1. Mn₃TaCo₄ (R3̄m, #166): ML-DFT (r2SCAN) permittivity at 633 nm (ε2) 20